Machine-learning estimates, not calculations

formula & symmetry & system & theory & remark & result \\
\hline
silicon & - & O_i defect and a single Fe interstitial on neighbouring sites & ML-estimated HSE06 & - & pair binding energy at total charge 0 0.43 eV \\
Al2O3 & - & interstitial Ag atoms with charge 0, corundum & ML-HSE06 & - & migration barrier 1.36 eV \\
α-quartz SiO2 & - & extra Cu atom between lattice sites paired with a single Na interstitial at nearest-neighbour distance & ML-estimated HSE06 & shallow levels aren't counted & ε(0/-2) measured down from the conduction band edge 0.09 eV \\
polar orthorhombic HfO2 & - & 1NN complex of the Na interstitial with an extra N atom between lattice sites & ML-predicted HSE06 & - & neutral-state association energy 3.52 eV \\
4H-SiC & P63mc & As substituting for Si as a nearest neighbour of the Sb-on-C substitution & ML-predicted HSE06 & - & energy gain upon As_Si(+1) + Sb_C(+1) → As_Si–Sb_C(+2) -0.53 eV \\
cubic GaAs & - & Mn at an interstitial site next to Se occupying one As site & estimated HSE06 & shallow levels aren't counted & transition level above valence band (+2/+1) 0.51 eV \\